## Nb4AlGaZn2 in #187
ML-r²SCAN results
predicted electronic band gap E_g with SOC included: 0.0 eV